Output of a DFT surrogate for materials that may not exist

Task: estimate the ML-DFT (r2SCAN) result for Hf/La site exchange in HfLa₂O₅ in P2₁/c (charge: 0).
Answer: close anti-site pair energy 1.68 eV

Task: estimate the ML-DFT (r2SCAN) result for ScSm₂S₃N in P-1.
Answer: CBM effective mass 0.99 m_e

Task: estimate the ML-DFT (r2SCAN) result for amorphous Si₂₇.₈Al₁₄.₃O₁₉.₇N₃₈.₂ (remark: a learned potential made the glass).
Answer: εs 8.4

Q: What does ML-DFT (r2SCAN) give for Hf4NiZn in P4/mcc?
A: The predicted bandgap energy is 0.00 eV.

Q: What does ML-r2SCAN and r2SCAN+rVV10 give for In2Cu2Si8BSe18 in P-1?
A: The ε_inf is 6.56.

Task: estimate the ML-DFT (r2SCAN) result for a Ru₃Lu gate electrode on a-ZrO₂, with 7 interfacial O atoms per nm² (remark: a learned potential made the glass; this method failed a lab check).
Answer: effective work function (EWF) 4.33 eV

Task: estimate the ML-DFT (r2SCAN) result for Na2CaPuO4 in Pc.
Answer: formation enthalpy -2.73 eV/atom

Task: estimate the ML-r2SCAN+rVV10 result for amorphous Zr-doped Al₂O₃ (19 cation % Zr) (remark: a learned potential made the glass).
Answer: Young's modulus (Y) 154 GPa

Task: estimate the ML-DFT (r2SCAN) result for VNi₂AgO₄ in P-42m.
Answer: bulk modulus B 108 GPa

Task: estimate the ML-DFT (r2SCAN) result for the (110) surface of LiMnCoGe in F-43m.
Answer: work function Φ 3.44 eV

Task: estimate the ML-DFT (r2SCAN) result for CeNa₈O₆ in R-3.
Answer: ε_inf 3.05

Task: estimate the ML-r2SCAN with HSE06 band edges result for the point defect Hf_Mg in dimagnesium titanate (Mg₂TiO₄) in C2/m (remark: further charges may be stable).
Answer: ε(0/−1) − Ev 4.20 eV

Task: estimate the ML-DFT (r2SCAN) result for a ZnMgThCa₄F₁₆(001) slab in P2₁ (from the bulk band edges).
Answer: ionization energy 8.25 eV

Q: What does ML-DFT (r2SCAN) give for Y10IrAl3 in P63/mmc (remark: without LO-TO splitting)?
A: The ω_max(Γ) is 240 1/cm.

Q: What does ML-DFT (r2SCAN) give for a Cr₄LiN₅(101) slab in C2/m?
A: The work function Φ is 4.22 eV.

Q: What does ML-hybrid DFT (HSE06) give for amorphous Sc-doped SiO₂ (4 cation % Sc) (remark: a learned potential made the glass)?
A: The predicted Eg (with band tails) is 6.26 eV.

Task: estimate the ML-r2SCAN+rVV10 result for amorphous (Al₀.₄₂In₀.₃₆Sc₀.₂₂)₂O₃ (remark: a learned potential made the glass).
Answer: Young's modulus (Y) 125 GPa

Task: estimate the ML-HSE06 with spin–orbit coupling result for the aluminum antimonide–AlAs₀.₅Sb₀.₅ heterointerface on a (001) InSb substrate (remark: this method failed a lab check).
Answer: VBO (AlSb − AlAs₀.₅Sb₀.₅) -0.01 eV

Task: estimate the ML-DFT (r2SCAN) result for the point defect V_Ag (q = 0) in SnCaAg₂Se₄ in I-4 (at the Ag-rich extreme).
Answer: E_f 0.75 eV

Task: estimate the ML-HSE06 with spin–orbit coupling result for the In₀.₂₅Ga₀.₇₅N–zinc oxide heterointerface on a (0001) ZnO substrate (remark: this method failed a lab check).
Answer: CBO (ZnO − In₀.₂₅Ga₀.₇₅N) 0.28 eV

Task: estimate the ML-r2SCAN+rVV10 result for monolayer WSSe (S side down) on AuAl2(111).
Answer: Wad (unrelaxed) 0.59 J/m²

Task: estimate the ML-DFT (r2SCAN) result for Ti6BeSb2 in P-62m.
Answer: ħω_p 1.99 eV

Q: What does ML-r2SCAN with HSE06 band edges give for the point defect V_Se in dibismuth triselenide (Bi₂Se₃) in Pnma (remark: further charges may be stable)?
A: The ε(+1/0) − Ev is 1.28 eV.

Task: estimate the ML-r2SCAN+rVV10 result for amorphous Si66Hf34 oxide (remark: a learned potential made the glass).
Answer: ΔE_form -3.17 eV/atom

Task: estimate the ML-HSE06+D3 result for GaSeBr in P-3m1.
Answer: predicted bandgap energy 2.68 eV

Q: What does ML-r2SCAN+rVV10 with HSE06 band edges give for Pbam PbZrO3(100) on Fd-3m Ge(100)?
A: The VBO (PbZrO₃ − Ge) is -1.74 eV.

Task: estimate the ML-r2SCAN+rVV10 with HSE06 band edges result for Pm-3m CoAl(110) on P21/m HfS3(001) (remark: this method failed a lab check).
Answer: ΦBn 0.18 eV

Q: What does ML-DFT (r2SCAN) give for Al3OF7 in Cmcm?
A: The shear modulus μ is 79 GPa.

Q: What does ML-DFT (r2SCAN) give for the (110) surface of Gd2Sn2O7 in C2/m (from the bulk band edges)?
A: The ionization energy is 6.89 eV.

Task: estimate the ML-HSE06 with spin–orbit coupling result for the InP₀.₁₂₅Sb₀.₈₇₅–In₀.₈₇₅Al₀.₁₂₅As heterointerface on a (110) Al₀.₂₅Ga₀.₇₅Sb substrate (remark: this method failed a lab check).
Answer: CBO (In₀.₈₇₅Al₀.₁₂₅As − InP₀.₁₂₅Sb₀.₈₇₅) -0.61 eV

Q: What does ML-r2SCAN+rVV10 give for Rb₂CsBP₂ in P-1 (remark: without LO-TO splitting)?
A: The ω_max(Γ) is 1178 1/cm.

Task: estimate the ML-r2SCAN+rVV10 result for Fm-3m CaO(100) on Amm2 BaTiO3(100) (remark: this method failed a lab check).
Answer: work of separation 1.32 J/m²